Estimates, from a fitted model

Columns: ML-estimated static dielectric constant; ML-estimated point of fusion [K]; ML-estimated bulk modulus [GPa]
K3Dy(AsO4)2 | 10 1504 51
Mg1.71Mn0.29SiO4 | 7.3 1783 140
Cu9Te4F6S14 | 12 715 41.3
BaCr3O10Te | 14 1468 97
EuSi2SnO6 | 10 1432 83
Ga2SbNO6 | 11 1320 102
Yb0.01In0.99Sb4Te7 | 140 798 37.9
YbCoS3 [P21/c] | 18 1353 77
CoSe(BO3)2 | 7.1 1046 63
HfAs2H4O9 [P21/c] | 7.6 901 44.7
Sr2SmPO6 | 16 2158 131
BiSbOTe2 | 130 887 45.9
LiAsC | 6.9 608 15.7
RbAlC4O8 | 5.1 822 38.3
Gd2TmO4I | 14 2288 85
Ba2YbNbZr0.0002Ce0.0178O6.036 [Fm-3m] | 35 2544 138
Sr2Ca2MgMo2O10 | 19 1930 125
Ba2HoNbPr0.0148La0.0032O6.036 | 40 2696 147
Ca0.97Fe0.03O (calcium iron oxide) | 13 2646 117
Lu2Cl4O9 | 6.7 678 31.8
Cd2Si (cadmium silicide) | 23 854 63
Sr4NdB3O10 | 11 1814 85
SmFeSe3 (samarium iron selenide) | 22 1389 67
Sb1.98Bi0.02S3 [Pnma] | 80 838 28.4